B$_{21.5}$Si$_{12.6}$Ca$_{4.2}$O$_{61.7}$ glass was studied in ML-r²SCAN+rVV10 (remark: a learned potential made the glass), where its ρ equals 2.18 g/cc.
SiSbP glass (atomic ratio Si:Sb:P = 37:18:45) was studied in ML-r²SCAN+rVV10 (remark: a learned potential made the glass), where its ρ equals 3.60 g/cc.
amorphous Zn50Sn32Sb18 oxide was studied in ML-r²SCAN+rVV10 (remark: a learned potential made the glass), where its ρ equals 6.15 g/cc.
Within ML-r²SCAN+rVV10, amorphous Sb31Zr69 (remark: a learned potential made the glass) is found to have a ρ of 6.71 g/cc.
GeSiSb glass (atomic ratio Ge:Si:Sb = 20:35:45) was studied in ML-r²SCAN+rVV10 (remark: a learned potential made the glass), where its ρ equals 5.01 g/cc.
Te$_{23.2}$La$_{4.9}$W$_{4.6}$O$_{67.4}$ glass was studied in ML-r²SCAN+rVV10 (remark: a learned potential made the glass), where its ρ equals 5.80 g/cc.
Ba$_{34.5}$Pb$_{11.2}$Zr$_{2.9}$O$_{51.5}$ glass was studied in ML-r²SCAN+rVV10 (remark: a learned potential made the glass), where its ρ equals 6.14 g/cc.
InGeTe glass (atomic ratio In:Ge:Te = 71:14:15) was studied in ML-r²SCAN+rVV10 (remark: a learned potential made the glass), where its ρ equals 6.32 g/cc.
Within ML-r²SCAN+rVV10, In$_{26.7}$Zn$_{8.1}$Sn$_{5.7}$O$_{59.5}$ glass (remark: a learned potential made the glass) is found to have a ρ of 6.67 g/cc.
non-crystalline CoFeY (atomic ratio Co:Fe:Y = 79:13:8) was studied in ML-r2SCAN (remark: a learned potential made the glass), where its ρ equals 8.09 g/cc.
Within ML-r²SCAN+rVV10, amorphous Si57Zr23B20 oxynitride with 24% N (remark: a learned potential made the glass) is found to have a ρ of 3.09 g/cc.
Within ML-r2SCAN, non-crystalline FeNbB (atomic ratio Fe:Nb:B = 71:9:20) (remark: a learned potential made the glass) is found to have a ρ of 7.51 g/cc.